Q: What does ML-r2SCAN give for Al9Sn2Ca in P6/mmm?
A: The absorption of a small sphere in water (700 to 1350 nm) is 1.50 μm²/μm³.

Task: estimate the ML-r2SCAN result for the (110) surface of Ta2Zn2Ru2Pt in Pm-3n.
Answer: tensile surface stress averaged over directions 3.05 N/m